Estimated by a model fitted to DFT

We ran ML-predicted r²SCAN+rVV10 on I4/mmm In(110) on Cmcm NiB(111) and found that its W_sep is 1.56 J/m^2.